Estimated by a model fitted to DFT

orthorhombic chromium monoboride (010)/tin selenide (111) [Cmcm] stack | ML-predicted r²SCAN+rVV10 (remark: this method failed a lab check: work of separation) | interface separation energy: 2.69 J/m²